None of the values below was calculated or measured; each is a machine-learned estimate of what the named method would yield. Some random noise has been added.

The ML-predicted HSE06 hybrid DFT functional places the binding energy Eb (neutral defects, > 0 is attractive) for a missing Ca atom neighboring Cr incorporated on the Ca sublattice (v_Ca–Cr_Ca) in cubic calcium fluoride at 6.8 eV.
For the nearest-neighbour pair of one Ru atom adsorbed on the sheet and the Cu adatom in 1L molybdenum disulfide, the ML-predicted HSE06 hybrid DFT pair binding strength (energy by which the neutral pair lies below its separate neutral constituents) is about 0.7 eV.
For a single Cl atom replacing S with a vacancy on the S sublattice as its nearest neighbour in 1L tungsten disulfide, the neutral-state binding energy expected from ML-predicted HSE06 hybrid DFT is 1.06 eV.
With exchange and correlation described by ML-predicted HSE06 hybrid DFT, the binding energy of the complex (neutral pair from neutral constituents, > 0 is attractive) for the H-Ag pair (Hᵢ–Agᵢ) in hafnon (HfSiO₄) is 0.5 eV.
ML-predicted HSE06 hybrid DFT puts the E_b (isolated defects minus complex) for neutral defects for a chromium interstitial complexed with cadmium at a substitutional site (Cr_i–Cd_C) in diamond (carbon) at 5.69 eV.
Based on ML-predicted HSE06 hybrid DFT, the binding energy (positive if they attract) (between neutral defects) for the bromine-chromium pair (Br<sub>S</sub>–Cr<sub>W</sub>) in 2H-WS<sub>2</sub> (P6<sub>3</sub>/mmc) is estimated at 1.37 eV.
System: the gold-yttrium pair (Au_{i}–Y_{Zn}) in zinc-blende ZnS; functional: ML-predicted HSE06 hybrid DFT; binding energy E_b (neutral defects, energy cost of separating the pair): 1.79 eV.
Here the binding energy (neutral pair from neutral constituents, positive = bound) for a scandium–arsenic defect pair (Sc(i)–As(Hf)) in zircon-type hafnium silicate is given by ML-predicted HSE06 hybrid DFT as 4.5 eV.
Here the binding energy (energy released on pairing) for neutral pair from neutral constituents for Si on Se's site next to interstitial Mn in zinc-blende ZnSe (F-43m) is given by ML-predicted HSE06 hybrid DFT as 3.11 eV.
The ML-predicted HSE06 hybrid DFT result for the association energy (neutral defects, energy released on pairing) of the phosphorus-zirconium pair (P_{Se}–Zr_{Zn}) in zinc-blende ZnSe (F4̄3m) is 2.93 eV.
The ML-predicted HSE06 hybrid DFT result for the Eb (> 0 is attractive) for neutral pair from neutral constituents of the Al_i-Hf_Zn associate in cubic ZnTe is 1.1 eV.
For the Ni–vacancy complex (Ni_i–V_Sb) in GaSb, the Eb (isolated defects minus complex) for neutral defects at the ML-predicted HSE06 hybrid DFT level of theory is 2.7 eV.
